Estimated by a model fitted to DFT

ML-predicted r2SCAN+rVV10 gives Im-3m Nb(110) on Pm-3m Fe4N(111) an interface separation energy of 4.53 J m⁻².

ML-predicted r2SCAN+rVV10 predicts that cubic rhodium silicide (100) grown on high-temperature barium metasilicate (001) (remark: this method failed a lab check: work of separation) has an interface separation energy of 0.78 J m⁻².